Estimates for ideal, clean interfaces

| Compound | Functional | Work of separation [J/m²] |
|---|---|---|
| orthorhombic RbO(011) on top of rhombohedral KDyS2(10-11) | estimated r2SCAN+rVV10 | 0.47 |